AlBHfO5 [No. 129], hafnium vacancy hopping, ion charge: 2, path: the easiest by ML-r2SCAN on a learned potential's paths => E_mig 3.3 eV
Ti10GeIr2Pd7C2 [R3m], Pd migration by the interstitial mechanism, path: the easiest by ML-r2SCAN on a learned potential's paths => E_mig 0.5 eV
InB3N4 [Cm], B migration by the interstitial mechanism, charge: 3, path: the easiest by ML-HSE06 on a learned potential's paths => E_mig 1.3 eV
CO3Sr [No. 62], strontium vacancy hopping, ion charge: 2, path: the easiest by ML-r2SCAN on a learned potential's paths => E_mig 1.4 eV
Se2Te4W3 [No. 64], tellurium vacancy hopping, ion charge: 3, path: the easiest by ML-r2SCAN+rVV10 on a learned potential's paths => E_mig 1.6 eV
In4La3Sc [No. 123], interstitial indium (In_i) diffusion, path: the easiest by ML-r2SCAN on a learned potential's paths => E_mig 0.4 eV
CaO4Se [No. 152], calcium vacancy hopping, ion charge: 3, path: the easiest by ML-r2SCAN on a learned potential's paths => E_mig 1.3 eV
HfSi2 [No. 63], interstitial silicon (Si_i) diffusion, path: the easiest by ML-r2SCAN on a learned potential's paths => E_mig 0.7 eV
Cd9RaSeTe10Zn [No. 11], cadmium vacancy hopping, ion charge: 2, path: the easiest by ML-r2SCAN+rVV10 on a learned potential's paths => E_mig 0.9 eV
V3Ni [Pm-3n], V migration by the interstitial mechanism, path: the easiest by ML-r2SCAN on a learned potential's paths => E_mig 0.1 eV
ordered Zr0.0625Ti0.9375O2 [No. 119], interstitial titanium (Ti_i) diffusion, ion charge: -1, path: the easiest by ML-r2SCAN on a learned potential's paths => E_mig 2.0 eV
Ag2CoGaSe4 [I-42m], Ag migration by the vacancy mechanism, charge: 1, path: the easiest by ML-HSE06 on a learned potential's paths => E_mig 0.4 eV
In6O12Sb [No. 148], indium vacancy hopping, ion charge: 3, path: the easiest by ML-HSE06 on a learned potential's paths => E_mig 1.8 eV
BaO [Fm-3m], Ba migration by the interstitial mechanism, charge: 2, path: the easiest by ML-r2SCAN on a learned potential's paths => E_mig 0.2 eV
MoS [No. 47], sulfur vacancy hopping, path: the easiest by ML-r2SCAN on a learned potential's paths => E_mig 1.4 eV
Eu4OCl6 [P63mc], Eu migration by the interstitial mechanism, charge: 2, path: the easiest by ML-r2SCAN+rVV10 on a learned potential's paths => E_mig 1.9 eV
orthorhombic GdO3Ti, interstitial oxygen (O_i) diffusion, ion charge: -2, path: the easiest by ML-HSE06 on a learned potential's paths => E_mig 0.4 eV
AlInMgS4 [No. 74], interstitial sulfur (S_i) diffusion, path: the easiest by ML-HSE06 on a learned potential's paths => E_mig 0.4 eV
BaSe [No. 225], selenium vacancy hopping, ion charge: -2, path: the easiest by ML-r2SCAN+rVV10 on a learned potential's paths => E_mig 1.6 eV
Ir5La [No. 191], interstitial iridium (Ir_i) diffusion, path: the easiest by ML-r2SCAN on a learned potential's paths => E_mig 1.3 eV
Rh5Si3 [No. 140], rhodium vacancy hopping, path: the easiest by ML-r2SCAN on a learned potential's paths => E_mig 1.6 eV
BaF3Se4 [No. 194], barium vacancy hopping, path: the easiest by ML-r2SCAN+rVV10 on a learned potential's paths => E_mig 1.5 eV
BaC8N4Zr2 [No. 5], nitrogen vacancy hopping, path: the easiest by ML-r2SCAN on a learned potential's paths => E_mig 1.7 eV
Ag3PS2Te2 [No. 31], interstitial phosphorus (P_i) diffusion, ion charge: 2, path: the easiest by ML-r2SCAN+rVV10 on a learned potential's paths => E_mig 0.5 eV